According to ML-r2SCAN shifted to the HSE06 gap, Na4(OH)3Cl (#11) has an efficiency of an ideal solar cell 0.5 μm thick by direct absorption of 0 %.

At the ML-r2SCAN shifted to the HSE06 gap level, InV3O9 (#15) shows an efficiency of an ideal solar cell 0.5 μm thick by direct absorption of 0 %.

According to ML-r2SCAN shifted to the HSE06 gap, Ba2LuRb5S6 (C2/m) has an efficiency of an ideal solar cell 0.5 μm thick by direct absorption of 1 %.

At the ML-r2SCAN+rVV10 shifted to the HSE06 gap level, SnPbC2Cl4O2 (#84) shows an efficiency of an ideal solar cell 0.5 μm thick by direct absorption of 0 %.

At the ML-r2SCAN+rVV10 shifted to the HSE06 gap level, Rb3NaCe2S6 (#12) shows an efficiency of an ideal solar cell 0.5 μm thick by direct absorption of 10 %.

According to ML-r2SCAN+rVV10 shifted to the HSE06 gap, BAsOs2I2O6 (#6) has an efficiency of an ideal solar cell 0.5 μm thick by direct absorption of 20 %.

At the ML-r2SCAN+U shifted to the HSE06 gap level, B3Mn2P3O14 (#166) shows an efficiency of an ideal solar cell 0.5 μm thick by direct absorption of 0 %.

According to ML-r2SCAN shifted to the HSE06 gap, Hg9(AsO4)4 (#161) has an efficiency of an ideal solar cell 0.5 μm thick by direct absorption of 2 %.